Estimated by a model fitted to DFT

formula	system	functional	remark	transition level above valence band (-1/-4) [eV]
zircon-type ZrSiO4	Sn_Zr-V_Si pair	ML-predicted HSE06	shallow levels aren't counted	2.95